Learned estimates of DFT results for known or invented materials (not first-principles results)

ML-r2SCAN+rVV10 run on amorphous germanium-arsenic-tellurium-selenium (7 at.% Ge, 21 at.% As, 51 at.% Te and 21 at.% Se) (remark: a learned potential made the glass) finished: formation energy = 0.04 eV atom⁻¹
ML-r2SCAN+rVV10 run on amorphous Sn-W-P-O (cation ratio Sn:W:P = 71:17:12) (remark: a learned potential made the glass) finished: formation energy = -1.88 eV atom⁻¹
ML-r2SCAN+rVV10 run on amorphous Ta-Ge-La-O (cation ratio Ta:Ge:La = 61:23:16) (remark: a learned potential made the glass) finished: formation energy = -2.89 eV atom⁻¹
ML-r2SCAN+rVV10 run on amorphous tantalum-germanium-antimony-selenium (31 at.% Ta, 29 at.% Ge, 21 at.% Sb and 19 at.% Se) (remark: a learned potential made the glass) finished: formation energy = -0.15 eV atom⁻¹
ML-r2SCAN+rVV10 run on amorphous gallium-tellurium-selenium (37 at.% Ga, 10 at.% Te and 53 at.% Se) (remark: a learned potential made the glass) finished: formation energy = -0.50 eV atom⁻¹
ML-r2SCAN+rVV10 run on amorphous Sn/Zn-doped Ga2O3 (10 cation % Sn and 8 cation % Zn) (remark: a learned potential made the glass) finished: formation energy = -1.94 eV atom⁻¹
ML-r2SCAN+rVV10 run on amorphous Al/B-doped SiO2 (14 cation % Al and 5 cation % B) (remark: a learned potential made the glass) finished: formation energy = -2.96 eV atom⁻¹
ML-r2SCAN+rVV10 run on amorphous In37.5Al3.7O52.9N5.9 (remark: a learned potential made the glass) finished: formation energy = -1.77 eV atom⁻¹
ML-r2SCAN+rVV10 run on amorphous Si-Mg-Ti-O (cation ratio Si:Mg:Ti = 50:28:22) (remark: a learned potential made the glass) finished: formation energy = -3.04 eV atom⁻¹
ML-r2SCAN+rVV10 run on amorphous Hf-doped Al2O3 (19 cation % Hf) (remark: a learned potential made the glass) finished: formation energy = -3.33 eV atom⁻¹
ML-r2SCAN+rVV10 run on amorphous SiC0.333 (density 2.608 g/cm³) (remark: a learned potential made the glass) finished: formation energy = 0.24 eV atom⁻¹
ML-r2SCAN+rVV10 run on amorphous (Sn0.69Ti0.31)O2 (remark: a learned potential made the glass) finished: formation energy = -2.23 eV atom⁻¹
ML-r2SCAN+rVV10 run on amorphous Ti82N18 at 2.413 g/cm³ (remark: a learned potential made the glass) finished: formation energy = -0.52 eV atom⁻¹
ML-r2SCAN+rVV10 run on amorphous Zn57Ag35Sn8 oxide (remark: a learned potential made the glass) finished: formation energy = -1.22 eV atom⁻¹
ML-r2SCAN+rVV10 run on amorphous Hf22.1Zr13.3Al4.8O23.3N36.5 (remark: a learned potential made the glass) finished: formation energy = -2.41 eV atom⁻¹
ML-r2SCAN+rVV10 run on amorphous La83Ba17 oxynitride with 5% N (remark: a learned potential made the glass) finished: formation energy = -3.39 eV atom⁻¹